ML estimates for known or invented materials (not calculations)

According to ML-r2SCAN, HfAg2 (P63/mmc) has an electron-phonon resistivity at 300 K of 38.9 micro-ohm cm. At the ML-r2SCAN level, In5Ge3 (P-4m2) shows an electron-phonon resistivity at 300 K of 38.7 micro-ohm cm. According to ML-r2SCAN, Mg3Ag3Au2 (Pmmm) has an electron-phonon resistivity at 300 K of 5.2 micro-ohm cm. At the ML-r2SCAN level, InNbNi₄ (Cmcm) shows an electron-phonon resistivity at 300 K of 38.4 micro-ohm cm. According to ML-r2SCAN, Mg₈NiZn₂ (C2/m) has an electron-phonon resistivity at 300 K of 10.0 micro-ohm cm. At the ML-r2SCAN level, CN₃S₃Y₈ (R-3m) shows an electron-phonon resistivity at 300 K of 37.6 micro-ohm cm. At the ML-r2SCAN level, TaMn2GaO (Pm-3m) shows an electron-phonon resistivity at 300 K of 52 micro-ohm cm. At the ML-PBEsol+SOC level, Ge₂Pd₂₅Sb₃Se₅ (P4/mmm) shows an electron-phonon resistivity at 300 K of 62 micro-ohm cm. At the ML-r2SCAN level, NbSr3O3N (Pmm2) shows an electron-phonon resistivity at 300 K of 35.7 micro-ohm cm. According to ML-r2SCAN, Pd2Ge (P-62m) has an electron-phonon resistivity at 300 K of 16.3 micro-ohm cm. According to ML-r2SCAN, Ba3Ga4Fe6Pt4Pb7 (P4/mmm) has an electron-phonon resistivity at 300 K of 79 micro-ohm cm. According to ML-r2SCAN, CsZr3Te2 (Cmcm) has an electron-phonon resistivity at 300 K of 91 micro-ohm cm. According to ML-PBEsol+SOC, MgPtSi (Cm) has an electron-phonon resistivity at 300 K of 26.6 micro-ohm cm. At the ML-r2SCAN level, MgNi₃Pt (P3) shows an electron-phonon resistivity at 300 K of 14.7 micro-ohm cm. At the ML-r2SCAN level, Ge₃La₂Sc₃ (I-43m) shows an electron-phonon resistivity at 300 K of 205 micro-ohm cm. At the ML-r2SCAN level, Ga₃I₂La₂Y (P6₃mc) shows an electron-phonon resistivity at 300 K of 85 micro-ohm cm. At the ML-r2SCAN level, B₄NbZr (P6/mmm) shows an electron-phonon resistivity at 300 K of 7.6 micro-ohm cm. According to ML-r2SCAN, B₂Ir₃MgPd₅ (P1) has an electron-phonon resistivity at 300 K of 33.5 micro-ohm cm. According to ML-r2SCAN, ErRh₃Si₂ (Cccm) has an electron-phonon resistivity at 300 K of 24.1 micro-ohm cm. At the ML-r2SCAN level, Os₂Pd₂Y (I4/mmm) shows an electron-phonon resistivity at 300 K of 28.3 micro-ohm cm. According to ML-r2SCAN, Hf2CoGe2Ir (P4/m) has an electron-phonon resistivity at 300 K of 71 micro-ohm cm. According to ML-PBEsol+SOC, Ge₉Hf₃Mo₃P₁₉ (I4/mmm) has an electron-phonon resistivity at 300 K of 52 micro-ohm cm. At the ML-r2SCAN level, Ga₃YZn (Cmcm) shows an electron-phonon resistivity at 300 K of 25.9 micro-ohm cm. According to ML-r2SCAN, Bi₃Dy₄Te (Cmmm) has an electron-phonon resistivity at 300 K of 24.7 micro-ohm cm. At the ML-r2SCAN level, Co4Si5 (P21/m) shows an electron-phonon resistivity at 300 K of 20.5 micro-ohm cm. According to ML-PBEsol+SOC, Ba₃Rh₄Sn₄ (I-43m) has an electron-phonon resistivity at 300 K of 91 micro-ohm cm. At the ML-r2SCAN level, Ba2PdP3 (P21/c) shows an electron-phonon resistivity at 300 K of 134 micro-ohm cm. According to ML-r2SCAN, BNi₉Y₂ (P6/mmm) has an electron-phonon resistivity at 300 K of 23.7 micro-ohm cm. At the ML-r2SCAN level, Ag₄Li₃Pt (R3) shows an electron-phonon resistivity at 300 K of 9.1 micro-ohm cm. According to ML-r2SCAN, Sr7LaAl24Tl32Cu12 (P63mc) has an electron-phonon resistivity at 300 K of 63 micro-ohm cm. At the ML-PBEsol level, Sr3Re2Ag10Ir (Cmmm) shows an electron-phonon resistivity at 300 K of 34.8 micro-ohm cm. At the ML-PBEsol+SOC level, Al₁₅Co₁₀Cr₃Fe₂ (P6₃22) shows an electron-phonon resistivity at 300 K of 53 micro-ohm cm.